Estimated by a model fitted to DFT

Within ML-estimated r2SCAN+rVV10, K₂PtCl₄(201) covered by Ir₄Si₅(001) (remark: this method failed a lab check: work of separation) is found to have a separation work of 0.7 J/m². Within ML-estimated r2SCAN+rVV10, HfSe₃(001) covered by PbSb₂O₆(101̄2) is found to have a separation work of 0.3 J/m². Within ML-estimated r2SCAN+rVV10, LuNbO₄(010) covered by Zn₃Mo₂O₉(001) is found to have a separation work of 1.3 J/m². Fm-3m Co2FeSi(110) on F-43m CuCl(110) was studied in ML-estimated r2SCAN+rVV10 (remark: this method failed a lab check: work of separation), where its separation work equals 1.6 J/m². BaSnO₃(110) covered by CoGa(110) was studied in ML-estimated r2SCAN+rVV10 (remark: this method failed a lab check: work of separation), where its separation work equals 1.6 J/m². Ru(101̄1) covered by ErMg(100) was studied in ML-estimated r2SCAN+rVV10, where its separation work equals 4 J/m². RbLuO₂(101̄4) covered by Sr(0001) was studied in ML-estimated r2SCAN+rVV10 (remark: this method failed a lab check: work of separation), where its separation work equals 0.5 J/m². Rb₂Se₃(110) covered by Bi(0001) was studied in ML-estimated r2SCAN+rVV10 (remark: this method failed a lab check: work of separation), where its separation work equals 0.3 J/m². Mg₃BN₃(101̄0) covered by MnPd(110) was studied in ML-estimated r2SCAN+rVV10 (remark: this method failed a lab check: work of separation), where its separation work equals 1.7 J/m². InF₃(101̄4) covered by LaMg₃(110) was studied in ML-estimated r2SCAN+rVV10 (remark: this method failed a lab check: work of separation), where its separation work equals 4.5 J/m². AgGaTe₂(110) covered by TmMg(100) was studied in ML-estimated r2SCAN+rVV10 (remark: this method failed a lab check: work of separation), where its separation work equals 2.3 J/m². Within ML-estimated r2SCAN+rVV10, BaSiO₃(001) covered by Hf₂Ge(112) (remark: this method failed a lab check: work of separation) is found to have a separation work of 1.7 J/m².